Neural-network predictions for real and hypothetical materials (not simulated directly)

Task: estimate the ML-r2SCAN result for CsMgNbSi2Po2Se5 (P-1, No. 2) (remark: without LO-TO splitting).
Answer: top optical phonon 511 cm⁻¹

Task: estimate the ML-r2SCAN result for Sr3Ca5Mg2N5F5 (P-1, No. 2) (remark: without LO-TO splitting).
Answer: top optical phonon 582 cm⁻¹

Q: What does ML-r2SCAN+U give for BaNi2(AsO4)2 (R-3, No. 148) (remark: without LO-TO splitting)?
A: The top optical phonon is 891 cm⁻¹.

Task: estimate the ML-r2SCAN+rVV10 result for RaS3 (P-421m, No. 113) (remark: without LO-TO splitting).
Answer: top optical phonon 468 cm⁻¹